Neural-network predictions for known or invented materials (not calculations):

Calculations on triclinic MoSn2NaF8 (space group P-1, No. 2) with ML-r²SCAN+U yield a m*_DOS,h of 4.7 m0.

With ML-r²SCAN+rVV10, we obtain for BaZnGeS4 (space group Ama2) a m*_DOS,h of 2.07 m0.